Estimates, from a fitted model

# ML-estimated mean atomic volume [Å³]; ML-estimated enthalpy of formation ΔH_f [eV per atom]
K2Cu5P4O16 = 12.3 -1.9
CuH4C2SO2 = 11.0 -0.45
NH4Zn2BO3I2 = 16.3 -1.2
Ni4O15P4Rb2 = 12.7 -2.2
F2Li5SbSe3 (space group Pnnm, No. 58) = 17.0 -1.7
HgKS3Si = 25 -0.9
Cu2GaKO4 = 13.9 -1.4
PrFO = 15.2 -4.2
O13S2Sm2Te = 14.3 -2.2
YCu2Sb2 = 21 -0.55
Nd7AlP2O17 = 14.0 -3.6
SSi (space group P2_1/c, No. 14) = 22 -0.57
H4NO7P2Sc = 10.6 -2.1
Ca2FeO6Sb = 11.6 -2.5
Zn2SnSe4 = 25 -0.66
As2BLi2NaO8 = 11.3 -2.1
H10O8Rb2Sn = 10.7 -1.3
Sc3Sn = 23 -0.59
Ba5O8S = 18.2 -2.8
HgNi2Sr2 = 24 -0.21
F3La2Se9 = 24 -1.5
As2.76Sb0.24Se4 = 26 -0.16
F6GdNaRb2 = 17.5 -3.6
LiO12P4Sc = 12.7 -2.7